Surrogate-model predictions

Compound & Symmetry & System & Theory & Result \\
\hline
cubic BN & - & Ti occupying one B site as a nearest neighbour of a single Na atom replacing B & estimated HSE06 & binding energy (positive if they attract) (Na_B(-1) + Ti_B(+1) → Na_B–Ti_B(0)) 1.6 eV \\
m-hafnium oxide & - & substitutional Sr impurity at the Hf site next to a vanadium interstitial & ML-predicted HSE06 hybrid DFT & association energy (($\mathrm{Sr_{Hf}}$–$\mathrm{vanadium_{i}}$)$^{•••}$ from $\mathrm{Sr_{Hf}}^{×}$ + $\mathrm{vanadium_{i}}^{•••}$, isolated defects minus complex) 0.41 eV \\
monoclinic ZrO2 & - & complex of Ca substituting for Zr and Si on the O site & ML-estimated HSE06 & pair binding energy for a Fermi level at mid-gap 2.61 eV \\
wurtzite ZnO & - & titanium on the zinc site beside gallium in place of one zinc atom & surrogate HSE06 & binding energy of the complex formed via Ga_Zn(+1) + Ti_Zn(+2) → Ga_Zn–Ti_Zn(+3) -0.91 eV \\
β-Si3N4 & - & Na at a Si site next to a Cr atom at an interstitial site & estimated HSE06 & neutral-state association energy 6 eV \\
wurtzite GaN & P63mc & C on Ga's site next to interstitial O & ML-predicted HSE06 & binding energy of the pair in charge state +1 1.42 eV \\
bulk 2H-MoS2 & - & nearest-neighbor pair of an extra, interstitial H atom and a F_i interstitial & surrogate HSE06 & binding energy of the 0 complex 0.95 eV \\
A-type La2O3 & - & S substituting for O next to W substituting for La & ML-HSE06 & binding energy (positive if they attract) (S_O(+4) + W_La(+3) → S_O–W_La(+7)) -0.75 eV \\